Estimated by a model fitted to DFT

At the ML-r2SCAN+rVV10 level, the Sr2SnS4(010)/LaInO3(100) interface shows a work of separation of 0.9 J/m². According to ML-r2SCAN+rVV10, the ZrSi2(001)/TiO2(100) (P4_2/mnm) interface (remark: this method failed a lab check: work of separation) has a work of separation of 1.3 J/m². According to ML-r2SCAN+rVV10, the Zr3Te(110)/PbS(100) interface (remark: this method failed a lab check: work of separation) has a work of separation of 2.8 J/m². At the ML-r2SCAN+rVV10 level, Fd-3m HfW2(111) on Pm-3m YMg(100) shows a work of separation of 3.4 J/m². At the ML-r2SCAN+rVV10 level, the Ni3B(010)/AgGaS2(101) interface (remark: this method failed a lab check: work of separation) shows a work of separation of 2.5 J/m². According to ML-r2SCAN+rVV10, the BaTe2(101)/Ba2TiO4(010) interface has a work of separation of 0.6 J/m². At the ML-r2SCAN+rVV10 level, the Os(10-11)/Co2FeSi(100) interface shows a work of separation of 5.4 J/m². According to ML-r2SCAN+rVV10, the TiO2(110) (P4_2/mnm)/AgInSe2(101) interface has a work of separation of 0.6 J/m². At the ML-r2SCAN+rVV10 level, the LaZn5(0001)/Ti2GaC(0001) interface shows a work of separation of 4.2 J/m². According to ML-r2SCAN+rVV10, the SiC(110) (F-43m)/AgLaOS(001) interface has a work of separation of 1.7 J/m². At the ML-r2SCAN+rVV10 level, the rhombohedral MoS2(0001)/SrIn2P2(0001) interface shows a work of separation of 0.6 J/m². According to ML-r2SCAN+rVV10, the TiGa3(112)/ZrSi2(010) interface has a work of separation of 3.3 J/m². At the ML-r2SCAN+rVV10 level, the ScGe(010)/InGaZnO4(11-20) interface (remark: this method failed a lab check: work of separation) shows a work of separation of 2.1 J/m². According to ML-r2SCAN+rVV10, the TiSi2(111) (Fddd)/LuNbO4(110) interface (remark: this method failed a lab check: work of separation) has a work of separation of 0.9 J/m². At the ML-r2SCAN+rVV10 level, I4/mmm MoSi2(110) on Pm-3n Nb3Te(100) shows a work of separation of 3.5 J/m². According to ML-r2SCAN+rVV10, the PbTe(100)/CaF2(111) interface has a work of separation of 0.3 J/m².